Estimated by a model fitted to DFT

Task: estimate the ML-predicted r²SCAN+rVV10 result for ZrSiS (001) on top of PdCu3 (110).
Answer: ideal work of separation 1.67 J m⁻²

Q: What does ML-predicted r²SCAN+rVV10 give for Ti3AlN (111) on top of SrS (100) (remark: this method failed a lab check: work of separation)?
A: The ideal work of separation is 0.96 J m⁻².